These calculated values have been blurred a little, so none is exact.

At the approximate r2SCAN+rVV10 with HSE06 band edges level, the hole barrier from the lower sheet into the upper for MoS2 on Mo0.25W0.75S2 (remark: this method failed a lab check: barrier for holes) is about -0.1 eV.
For reference, the approximate r2SCAN+rVV10 with HSE06 band edges hole barrier from the lower sheet into the upper for PtSSe on WSeS (remark: this method failed a lab check: barrier for holes) is -0.21 eV.
Turning to 1L-WTeS/1L-molybdenum disulfide (remark: this method failed a lab check: barrier for holes), the approximate r2SCAN+rVV10 with HSE06 band edges hole barrier from the lower sheet into the upper amounts to about -0.52 eV.
The hole barrier from the lower sheet into the upper that approximate r2SCAN+rVV10 with HSE06 band edges assigns to 1L-molybdenum trioxide/1L-WSi$_2$N$_4$ (remark: unreliable, as it has next to no gap; this method failed a lab check: barrier for holes) is 2.3 eV.
For the hole barrier from the lower sheet into the upper for 1L-germanium monohydride/1L-W$_{0.25}$Mo$_{0.75}$Te$_2$ (remark: this method failed a lab check: barrier for holes), the approximate r2SCAN+rVV10 with HSE06 band edges value is about 0.0 eV.
If you need the hole barrier from the lower sheet into the upper for 1L-magnesium thioaluminate/1L-molybdenum ditelluride (remark: this method failed a lab check: barrier for holes), approximate r2SCAN+rVV10 with HSE06 band edges gives about 1.22 eV.
System: 1L-copper tungsten sulfide/1L-bismuth selenide (remark: this method failed a lab check: barrier for holes); functional: approximate r2SCAN+rVV10 with HSE06 band edges; hole barrier from the lower sheet into the upper: about 0.1 eV.
For the hole barrier from the lower sheet into the upper for 1L-tin diselenide/1L-cadmium iodide (remark: this method failed a lab check: barrier for holes), the approximate r2SCAN+rVV10 with HSE06 band edges value is -0.21 eV.
With approximate r2SCAN+rVV10 with HSE06 band edges, the hole barrier from the lower sheet into the upper for MoSeS on MoTeSe (remark: this method failed a lab check: barrier for holes) is about 0.21 eV.
The approximate r2SCAN+rVV10 with HSE06 band edges prediction for the hole barrier from the lower sheet into the upper of 1L-tin diselenide/1L-cadmium iodide (remark: this method failed a lab check: barrier for holes) is about -0.22 eV.
Next is 1L-PbBi$_2$Te$_4$/1L-hafnium disulfide (remark: this method failed a lab check: barrier for holes), where approximate r2SCAN+rVV10 with HSE06 band edges puts the hole barrier from the lower sheet into the upper at -1.08 eV.
At the approximate r2SCAN+rVV10 with HSE06 band edges level, the hole barrier from the lower sheet into the upper for 1L-HfSeS/1L-palladium disulfide (remark: this method failed a lab check: barrier for holes) is 0.31 eV.
For 1L-carbon monofluoride/1L-W$_{0.75}$Mo$_{0.25}$S$_2$ (remark: this method failed a lab check: barrier for holes), we find the approximate r2SCAN+rVV10 with HSE06 band edges hole barrier from the lower sheet into the upper to be 2.92 eV.
The value we adopt for the approximate r2SCAN+rVV10 with HSE06 band edges hole barrier from the lower sheet into the upper of 1L-PtSeS/1L-hafnium diselenide (remark: this method failed a lab check: barrier for holes) is 0.2 eV.
Density functional theory with approximate r2SCAN+rVV10 with HSE06 band edges puts the hole barrier from the lower sheet into the upper for 1L-PtSeTe/1L-tungsten diselenide (remark: this method failed a lab check: barrier for holes) at -0.3 eV.
Property: hole barrier from the lower sheet into the upper; system: 1L-PtTeS/1L-zirconium disulfide (remark: this method failed a lab check: barrier for holes); approximate r2SCAN+rVV10 with HSE06 band edges value: -0.89 eV.
For 1L-PbBi$_2$Te$_4$/1L-tin diselenide (remark: this method failed a lab check: barrier for holes), we find the approximate r2SCAN+rVV10 with HSE06 band edges hole barrier from the lower sheet into the upper to be -0.69 eV.
